This document contains no calculations or measurements, only machine-learned estimates of what each named method would give. Some random noise has been added.

The ML-predicted DFT-HSE06 sequential binding energy (energy with which the preformed neutral cluster holds one further neutral interstitial) for a single Li interstitial trapped by the Zn3V complex in silicon is 1.62 eV.
With ML-predicted DFT-HSE06, the binding energy (neutral defects, energy cost of separating the pair) for a substitutional Be atom neighboring a substitutional Cu atom (BeSi–CuSi) in Si is 0.76 eV.
The capture energy (drop in energy on adding one neutral interstitial to the neutral cluster) obtained with ML-predicted DFT-HSE06 for interstitial Mo bound to a single Al3V defect in α-germanium is 2.26 eV.
For a system consisting of a vacancy decorated with one Mg and one S on adjacent substitutional sites in diamond cubic Si (Fd-3m), the ML-predicted DFT-HSE06 full dissociation energy (cost of separating the cluster into a vacancy and individual dopants, all neutral) is 5.8 eV.
With ML-predicted DFT-HSE06, the binding energy (positive if they attract) (between neutral defects) for a pair made of a H-for-Si substitution and a Sn-for-Ge substitution in zincblende Si0.5Ge0.5 (F-43m, No. 216, ordered alloy phase) is 0.73 eV.
